# Surrogate-model predictions for materials that may not exist (not simulated directly)

Crystal	Functional	Free energy of segregation to grain boundaries [eV]
silver containing dissolved hafnium at 400 kelvin	ML-r²SCAN	-0.13
Sn in Rh at 850 K	ML-r²SCAN	-0.52
molybdenum containing dissolved manganese at 600 kelvin	ML-r²SCAN	-0.39
tungsten containing dissolved arsenic at 500 kelvin	ML-r²SCAN	-1.89
copper containing dissolved rhodium at 650 kelvin	ML-r²SCAN	-0.13
S in Al at 550 K	ML-r²SCAN	-1.06
nickel containing dissolved calcium at 850 kelvin	ML-r²SCAN	-1.59
copper containing dissolved scandium at 500 kelvin	ML-r²SCAN	-0.84
rhodium containing dissolved zirconium at 800 kelvin	ML-r²SCAN	-0.53
nickel containing dissolved carbon at 500 kelvin	ML-r²SCAN	-0.82
N in Ru at 850 K	ML-r²SCAN	-1.09
aluminum containing dissolved cadmium at 400 kelvin	ML-r²SCAN	-0.40
Sb in Ni at 400 K	ML-r²SCAN	-0.76
silver containing dissolved manganese at 550 kelvin	ML-r²SCAN	-0.01
iridium containing dissolved zinc at 850 kelvin	ML-r²SCAN	-0.30
palladium containing dissolved arsenic at 550 kelvin	ML-r²SCAN	-0.67
silver containing dissolved fluorine at 700 kelvin	ML-r²SCAN	-0.60
copper containing dissolved gold at 500 kelvin	ML-r²SCAN	-0.33
silver containing dissolved zirconium at 650 kelvin	ML-r²SCAN	-0.14
F in Ta at 550 K	ML-r²SCAN	-1.44
platinum containing dissolved carbon at 850 kelvin	ML-r²SCAN	-0.31
copper containing dissolved selenium at 400 kelvin	ML-r²SCAN	-0.86
C in Al at 500 K	ML-r²SCAN	-0.49
palladium containing dissolved thallium at 800 kelvin	ML-r²SCAN	-0.25
As in Ni at 400 K	ML-r²SCAN	-0.67
iridium containing dissolved nitrogen at 750 kelvin	ML-r²SCAN	-1.12
silver containing dissolved lithium at 600 kelvin	ML-r²SCAN	-0.09
Bi in W at 750 K	ML-r²SCAN	-2.32
palladium containing dissolved thallium at 500 kelvin	ML-r²SCAN	-0.28
platinum containing dissolved zinc at 550 kelvin	ML-r²SCAN	0.01
copper containing dissolved indium at 900 kelvin	ML-r²SCAN	-0.54
Cr in Co at 400 K	ML-r²SCAN	-0.22